Estimates for ideal, clean interfaces

{"compound": "NbIr(110)/InSb(110) interface", "method": "ML-r2SCAN+rVV10", "remark": "this method failed a lab check: work of separation", "ideal work of separation (W_sep) [J/m2]": 2.31}
{"compound": "Pnma PdSi(101) on Fm-3m YP(100)", "method": "ML-r2SCAN+rVV10", "ideal work of separation (W_sep) [J/m2]": 1.41}
{"compound": "Ru(0001)/NbSi₂(0001) interface", "method": "ML-r2SCAN+rVV10", "ideal work of separation (W_sep) [J/m2]": 5.56}
{"compound": "β-Co(110)/MgI₂(0001) interface", "method": "ML-r2SCAN+rVV10", "remark": "this method failed a lab check: work of separation", "ideal work of separation (W_sep) [J/m2]": 0.52}
{"compound": "BaNbO₃(100)/VFeSb(100) interface", "method": "ML-r2SCAN+rVV10", "remark": "this method failed a lab check: work of separation", "ideal work of separation (W_sep) [J/m2]": 2.21}
{"compound": "RbSmO₂(0001)/InS(101) interface", "method": "ML-r2SCAN+rVV10", "ideal work of separation (W_sep) [J/m2]": 0.44}
{"compound": "Ti₂C(111)/V(100) interface", "method": "ML-r2SCAN+rVV10", "ideal work of separation (W_sep) [J/m2]": 4.83}
{"compound": "I4/mmm KAgO(101) on Fm-3m KCl(110)", "method": "ML-r2SCAN+rVV10", "ideal work of separation (W_sep) [J/m2]": 0.32}
{"compound": "Ta₂Ni(211)/AuZn(110) interface", "method": "ML-r2SCAN+rVV10", "ideal work of separation (W_sep) [J/m2]": 3.6}
{"compound": "MgPd(110)/Zr₂Ni(211) interface", "method": "ML-r2SCAN+rVV10", "ideal work of separation (W_sep) [J/m2]": 2.95}
{"compound": "body-centered cubic W(110)/VB(010) interface", "method": "ML-r2SCAN+rVV10", "ideal work of separation (W_sep) [J/m2]": 6.5}
{"compound": "PaN(100)/Zn(0001) interface", "method": "ML-r2SCAN+rVV10", "ideal work of separation (W_sep) [J/m2]": 1.75}